# Learned estimates of DFT results for known or invented materials

ML-DFT-r2SCAN run on ScYF6 (scandium yttrium fluoride) (No. 148) finished: in-plane (ab) hole effective mass = 11.7 mₑ
ML-r²SCAN+U run on Ca4B2S6O25 (No. 147) finished: in-plane (ab) hole effective mass = 20.5 mₑ
ML-DFT-r2SCAN run on YLaAs2O8 (No. 119) finished: in-plane (ab) hole effective mass = 2.92 mₑ
ML-DFT-r2SCAN run on La3NiAlS7 (lanthanum nickel aluminum sulfide) (No. 173) finished: in-plane (ab) hole effective mass = 4.5 mₑ